Machine-learning estimates, not calculations

Formula & Theory & Remark & Work of separation [J/m²] \\
\hline
Pd$_{5}$B$_{2}$(100)/Hf$_{3}$Ge$_{2}$(110) & estimated r²SCAN+rVV10 & - & 4.01 \\
Pm-3m Ti3AlC(110) on P63/mmc SrIn2P2(10-10) & estimated r²SCAN+rVV10 & this method failed a lab check: work of separation & 1.86 \\
P6/mmm HfB2(10-11) on I-42d CuAlTe2(110) & estimated r²SCAN+rVV10 & this method failed a lab check: work of separation & 1.53 \\
I4/mcm Mo5Si3(101) on R-3c GaF3(01-12) & estimated r²SCAN+rVV10 & this method failed a lab check: work of separation & 1.31 \\
Ba$_{2}$NF(10$\bar{1}$4)/Sr$_{2}$ZnN$_{2}$(001) & estimated r²SCAN+rVV10 & - & 1.15 \\
MgAg(111)/ZnSe(100) & estimated r²SCAN+rVV10 & this method failed a lab check: work of separation & 1.19 \\
WN(0001)/AlF$_{3}$(0001) & estimated r²SCAN+rVV10 & this method failed a lab check: work of separation & 1.19 \\
ZrRh$_{3}$(110)/PdCoO$_{2}$(01$\bar{1}$2) & estimated r²SCAN+rVV10 & - & 2.9 \\
BaHBr(001)/AgScO$_{2}$(01$\bar{1}$2) & estimated r²SCAN+rVV10 & - & 0.41 \\
TiB$_{2}$(10$\bar{1}$2)/TaN(11$\bar{2}$0) [P$\bar{6}$2m] & estimated r²SCAN+rVV10 & - & 3.24 \\
Ti(0001)/V(100) & estimated r²SCAN+rVV10 & - & 4.28 \\
Ti$_{2}$GaC(0001)/SrAgP(0001) & estimated r²SCAN+rVV10 & this method failed a lab check: work of separation & 2.87 \\
AlAs(110)/KMgF$_{3}$(100) & estimated r²SCAN+rVV10 & - & 0.51 \\
cubic LaAlO$_{3}$(110)/Ca$_{3}$AsN(100) & estimated r²SCAN+rVV10 & - & 1.11 \\
Sr$_{2}$Nb$_{2}$O$_{7}$(010)/ZnGa$_{2}$O$_{4}$(100) & estimated r²SCAN+rVV10 & - & 0.85 \\
Na$_{3}$P(0001)/Ge$_{4}$As$_{2}$Te$_{7}$(0001) & estimated r²SCAN+rVV10 & - & 0.48 \\
GaSe(0001) [P6$_{3}$/mmc]/Bi$_{2}$Se$_{3}$(0001) & estimated r²SCAN+rVV10 & - & 0.22 \\
KLaO$_{2}$(0001)/GdNbO$_{4}$(22$\bar{1}$) & estimated r²SCAN+rVV10 & - & 0.54 \\
Fd-3m ScNi2(100) on I41/a ZrGeO4(001) & estimated r²SCAN+rVV10 & this method failed a lab check: work of separation & 2.88 \\
SrSnO$_{3}$(001)–Cr(110) interface & estimated r²SCAN+rVV10 & this method failed a lab check: a work of adhesion's change between two substrates & 3.46 \\
DyCl$_{3}$(021)/HfSe$_{3}$(10$\bar{1}$) & estimated r²SCAN+rVV10 & - & 0.34 \\
Ti$_{3}$InN(110)/PdHg(101) & estimated r²SCAN+rVV10 & - & 3.32 \\
Ir$_{3}$Si$_{4}$(100)/CaP(10$\bar{1}$0) & estimated r²SCAN+rVV10 & this method failed a lab check: work of separation & 2.04 \\
Pt$_{3}$Ge$_{2}$(101)/LuNbO$_{4}$(010) & estimated r²SCAN+rVV10 & this method failed a lab check: work of separation & 0.47 \\